Estimates, from a fitted model

# ML-estimated band-gap energy [eV]; ML-estimated zero-frequency dielectric constant; ML-estimated bulk modulus [gigapascals]; ML-estimated formation enthalpy per atom [eV atom⁻¹]
MnO6P2Rb2 (P21/c): 5.0 6.7 49.3 -2.5
FeLi3N2O6: 2.4 9 46.2 -1.3
Bi4Ir3LiO12: 0.57 30 119 -1.2
MnTe4Zn3: 2.2 10 44.4 -0.57
CsSm0.85Y0.15GeSe4: 2.2 11 21.4 -1.3
BaGeS3: 3.1 10 30.0 -1.4
S4SeSi2Zn: 3.5 6.7 26.0 -0.8
CeHg0.12Cd2.88P3: 0.74 24 63 -0.61
Nd2Rb2Sb2Se9: 1.5 18 25.3 -1.1
Cr1.6Gd0.4O3: 2.7 16 203 -2.7
Cs2Na4ZnSn3S10: 2.8 8 22.8 -1.1
BiCsH4: 2.2 9 10.5 -0.07
K2SrGeS4: 3.8 9 26.8 -1.5
Ga1.2Al0.8O3: 5.9 11 209 -2.8
TlZnV3O9: 2.3 12 48.7 -2.1
Ga4LiSe3: 2.1 11 47.9 -0.75
AlAs0.06Sb0.94: 1.6 12 58 -0.27
Eu0.2Gd0.8RhO3: 1.5 16 191 -2.4
K7NbP4: 1.6 10 20.0 -0.61
Zr0.5Ti0.5S2: 1.0 90 41.5 -1.6
Tl4SnO3: 1.4 21 23.5 -0.8
Hf3HgO12Sn2Tl: 3.6 23 169 -2.6
KLi5S3: 4.0 7.7 35.3 -1.5
Sr3InAs3: 1.0 16 43.1 -1.1
S4SrTl2: 1.9 19 33.1 -0.8
Li1.9Cu0.1Te: 2.7 10 28.7 -1.1
ordered AgTe0.5Se1.5: 1.2 15 28.3 -0.10
Cd0.5Be0.5Te: 2.5 10 51 -0.44
CsHoO2 (R-3m): 4.7 16 87 -3.0
SnAl2PbSe6: 1.7 19 29.4 -0.73
CaCr2O10P: 2.3 7.1 40.5 -2.1
RbBiTe2: 0.58 32 27.6 -0.61